- CdPd₂Mn (I4/mmm), interchange of one Cd atom and one Pd atom, charge: 0: ML-DFT (r2SCAN) total energy change on exchanging the positions of two nearby atoms 0.9 eV
- strontium silicon titanium oxynitride glass (Si/(Sr+Si+Ti) = 0.36, Ti/(Sr+Si+Ti) = 0.08, N/(N+O) = 0.39): ML-DFT (r2SCAN) (remark: a learned potential made the glass) estimated bandgap with tail states 2.4 eV
- Pt₃Al/a-ZrO₂, with 7 O/nm² at the interface: ML-DFT (r2SCAN) (remark: a learned potential made the glass; this method failed a lab check) effective work function 5.6 eV
- ZrZn₂/BAs(001): ML-r²SCAN with HSE06 band edges (remark: this method failed a lab check) electron barrier height 1.2 eV
- Sn₂GeS₆ (P3̄m1): ML-r²SCAN+rVV10 direction-averaged phonon thermal conductivity of the isotopically pure crystal at 300 K from the Boltzmann transport equation with r2SCAN 9 W m-1 K-1
- Ge₀.₃₂Sb₀.₂₃Se₀.₄₅ glass: ML-r²SCAN+rVV10 (remark: a learned potential made the glass) Young's modulus of elasticity 28 GPa
- ZrHfMgBaO₆ (F4̄3m): ML-PBE0 (remark: without LO-TO splitting) highest-frequency Γ mode without LO–TO splitting 793 cm-1
- PtBa₂F₆ (Cmcm): ML-DFT (r2SCAN) formation energy per atom -3.2 eV/atom
- CaNaLiI₃Br (Pnma): ML-DFT (r2SCAN) static dielectric constant ε_0 7
- Cr2GaC (P63/mmc), (10-10) surface: ML-BEEF-vdW, on RPBE's structures energy of adsorption E_ad of nitrogen at the BEEF-vdW level -0.3 eV
- PdS₂ monolayer/Au(110) interface: ML-r²SCAN+rVV10 with HSE06 band edges (remark: this method failed a lab check) electron barrier height 0.5 eV
- CuCaBaF₇ (P2₁/c): ML-hybrid DFT (HSE06) estimated band-gap energy 3.7 eV
- P42/nmc Zn3P2(101) on Pnma SrGd2O4(100), fit 2: ML-r²SCAN+rVV10 (remark: this method failed a lab check) interfacial work of separation 1.0 J/m2
- Ba₂Mo₂KCl₇ (P3̄m1): ML-hybrid DFT (HSE06) ε_inf 3.4
- Cu2HgSiTe3Se (Cm), Li on Hg's site: ML-r²SCAN+rVV10 with HSE06 band edges (remark: further charges may be stable) E(-1/0) - E_VBM 0.0 eV
- ordered Sr₀.₅Ca₀.₅TiN₂ (P4mm): ML-DFT (r2SCAN) electron band mass 0.4 mₑ
- cubic ZnS(100) on tetragonal MgH₂(100): ML-r²SCAN+rVV10 (remark: this method failed a lab check) interfacial work of separation 1.0 J/m2
- ScBa₂Si₂B₂C₄(100) surface (P4/mmm): ML-DFT (r2SCAN) electron work function 2.6 eV
- Ga₈Al₄Mn₁₅ (Cmce): ML-DFT (r2SCAN) G 59 GPa
- crystalline ReTc/a-ZrO₂: ML-DFT (r2SCAN) (remark: a learned potential made the glass; this method failed a lab check) effective work function 4.3 eV
- ordered NbIrSn₀.₅Ge₀.₅ (Pm): ML-hybrid DFT (HSE06) estimated band-gap energy 1.2 eV
- C15 NdMg₂(111) on rhombohedral GaF₃(0001): ML-r²SCAN+rVV10 (remark: this method failed a lab check) interfacial work of separation 3.9 J/m2
- amorphous SiO₂–HfO₂ dielectric stack incorporating a layer of In–Gd–O with cation fractions of 75% In and 25% Gd: ML-DFT (r2SCAN) (remark: a learned potential made the glass; this method failed a lab check; the HfO2 is largely crystalline) ΔVt -0.22 V
- InGe (F-43m): ML-DFT (r2SCAN) formation energy per atom 0.2 eV/atom